Learned estimates of DFT results for materials that may not exist (not first-principles results).

Task: estimate the ML-r2SCAN result for the (0 0 1) face of Mg-Hf-Pd compound Mg<sub>2</sub>HfPd<sub>8</sub> (space group #12).
Answer: surface energy 1.46 J/m^2

Task: estimate the ML-r2SCAN+rVV10 result for the (1 0 -1) face of Li-Ga-Ir compound LiGaIr<sub>6</sub> (space group #2).
Answer: surface energy 2.42 J/m^2